* ScSn2 (Cmmm): ML-DFT (r2SCAN) plasma frequency 4.64 eV
* BaAuIr (P-6m2): ML-DFT (r2SCAN) plasma frequency 3.13 eV